Crystal; Symmetry; Theory; Result
CaTlSb; P-1; ML-r²SCAN+rVV10; density 6.49 g/cm3
FBr; Cmcm; ML-r²SCAN+rVV10 shifted to the HSE06 gap; direct-transition absorption onset at α = 1 × 10⁴ cm⁻¹ 3.71 eV
AlSiS3; P-31m; ML-r²SCAN+rVV10 shifted to the HSE06 gap; coefficient of direct absorption for 589 nm light 0.0 per μm
NaTlO; I4/mmm; ML-r²SCAN; vibrational Helmholtz energy A_vib at 200 K 8.1 meV atom⁻¹